Machine-learning estimates, not calculations

estimated r2SCAN+rVV10 gives TbZn(100) (Pm-3m) on zinc sulfide (100) (F-43m) (remark: this method failed a lab check: work of separation) a separation work of 2.81 J/m^2.
estimated r2SCAN+rVV10 gives copper(111) on a lanthanum aluminate (10−14) substrate (remark: this method failed a lab check: a work of adhesion's change between two substrates) an ideal work of separation (W_sep) of 1.06 J/m^2.
estimated r2SCAN+rVV10 gives gold(I) bromide (001) (P42/ncm) on Sr4P2O(001) (I4/mmm) a separation work of 0.41 J/m^2.
estimated r2SCAN+rVV10 predicts that copper(001) on a Ta-terminated ditantalum boride (001) substrate (remark: this method has passed no lab check, and failed one on pairs that react) has an ideal work of separation (W_sep) of 4.26 J/m^2.
estimated r2SCAN+rVV10 gives R-3m B6O(01-12) on R-3m Sb2Te3(0001) a separation work of 1.54 J/m^2.
estimated r2SCAN+rVV10 predicts that lead(001) on a ceria(111) substrate (remark: this method failed a lab check: a work of adhesion's change between two substrates) has an ideal work of separation (W_sep) of 0.68 J/m^2.
estimated r2SCAN+rVV10 gives Bi2MoO6(100) (Pca21) on barium iodide (001) (Pnma) a separation work of 0.7 J/m^2.
estimated r2SCAN+rVV10 predicts that calcium(100) (Fm-3m) on PdCu3(100) (Pm-3m) has a separation work of 2.45 J/m^2.
estimated r2SCAN+rVV10 gives Fm-3m Pt(100) on I4/mcm W2B(101) a separation work of 5.88 J/m^2.
estimated r2SCAN+rVV10 predicts that PaAs2(001) (P4/nmm) on PbTi3O7(001) (P21/m) (remark: this method failed a lab check: work of separation) has a separation work of 1.35 J/m^2.
estimated r2SCAN+rVV10 predicts that osmium(0001) on an Y-terminated yttrium diboride (11−21) substrate (remark: this method has passed no lab check, and failed one on pairs that react) has an ideal work of separation (W_sep) of 2.8 J/m^2.
estimated r2SCAN+rVV10 gives P-31c Ti6O(0001) on Pm-3m FeNi3(111) a separation work of 5.26 J/m^2.
estimated r2SCAN+rVV10 gives titanium aluminide (101) on an α-silicon nitride-type silicon nitride (10−10) substrate (remark: this method failed its lab check) an ideal work of separation (W_sep) of 2.98 J/m^2.
estimated r2SCAN+rVV10 predicts that P6/mmm NbB2(11-20) on Cmc21 Bi2SiO5(100) (remark: this method failed a lab check: work of separation) has a separation work of 2.42 J/m^2.
estimated r2SCAN+rVV10 gives ruthenium(10-10) (P63/mmc) on molybdenum ditelluride (001) (P21/m) a separation work of 1.99 J/m^2.
estimated r2SCAN+rVV10 predicts that I4/mcm Hf2Si(001) on Pm-3m TmIn3(110) has a separation work of 2.88 J/m^2.